Learned estimates of DFT results.

formula  space group  functional  density [g/cm³]
In$_2$Se$_5$Ti  P$\bar{1}$, triclinic  ML-HSE06 hybrid DFT  5.45
BLaN  P4$_1$22, tetragonal  ML-r2SCAN+rVV10  6.29